Estimates, from a fitted model

For each compound: ML-estimated highest phonon frequency [cm⁻¹]; ML-estimated Debye characteristic temperature [kelvin]; ML-estimated room-temperature thermal conductivity [W/(cm K)]; ML-estimated formation enthalpy [eV/atom]; ML-estimated melting point [K]
K3SmBr6 = 187, 142, 0.0072, -2.11, 938
CuWS4 = 478, 224, 0.0474, -0.46, 984
SrCaGeTe4 = 252, 170, 0.0076, -1.08, 1189
Y2InBiS6 = 336, 263, 0.0075, -1.41, 1440
Y0.95Er0.05H2.9 = 1607, 499, 0.051, -0.64, 1360
Zn0.58Co0.42S = 369, 312, 0.0433, -0.77, 1479
Ba2MnWS6 = 455, 240, 0.0102, -1.51, 1524
BaAuGe = 183, 187, 0.0377, -0.69, 1313
K2LiAlCl6 = 401, 266, 0.0099, -2.15, 727
RbIF4 = 533, 162, 0.0069, -2.00, 541
Y3Si2Bi6O16Br3 = 848, 292, 0.0119, -2.28, 1440
Cl0.9HgI0.1 = 281, 115, 0.00422, -0.64, 519
LiC8 = 1631, 699, 1.66, -0.01, 1658
samarium orthoantimonate = 749, 427, 0.052, -2.66, 2006
palladium pernitride = 1139, 421, 0.60, 0.36, 1071
Li2.3Zn3Co0.7O8 = 786, 474, 0.0290, -1.45, 1077
Li2.6Mn3Ni0.4O8 = 684, 575, 0.0353, -2.03, 1459
Eu3Mo(ClO2)3 = 720, 299, 0.0236, -2.86, 1454
Ce2MnNiO6 = 620, 415, 0.0307, -2.87, 1886
TbSI (Pnma) = 295, 171, 0.0142, -2.06, 1619
V0.15Ta0.75Sb0.25S2 = 457, 279, 0.0156, -1.02, 1457
La0.89Y0.11H3 = 1568, 401, 0.0347, -0.61, 1295
Sb2Te4O13 (P-1) = 820, 271, 0.0294, -1.28, 1063
ClZr2N3 = 784, 420, 0.081, -1.67, 1877
K2NiBr4 = 258, 154, 0.0097, -1.45, 797
CrBr5 (C2/m) = 331, 131, 0.0095, -0.67, 472
CaIr0.24Rh0.76O3 = 674, 443, 0.0317, -1.96, 1650
RbMoF6 = 703, 179, 0.0133, -2.77, 618
MgZr2S5 = 388, 335, 0.0272, -1.79, 1666
platinum dibromide = 252, 123, 0.0378, -0.32, 677
AsZn2IO7 = 918, 304, 0.0134, -1.33, 1017
Ca3HfGe7O19 = 915, 441, 0.0268, -2.50, 1679